Machine-learning estimates for known or invented materials (not simulated directly):

MoAlPd in Cmcm, (110) face; ML-r²SCAN; DFT-r2SCAN adsorption energy of atomic oxygen -1.24 eV